1. trigonal beryllium diboride (BeB2) (P-3m1), (0001) surface: ML-r2SCAN meta-GGA γ_surf 0.59 J/m^2